1. La3Co10Cu3Ge8Pd3 in P-62m: ML-r²SCAN absorption of a small sphere in water (400 to 700 nm) 16 μm²/μm³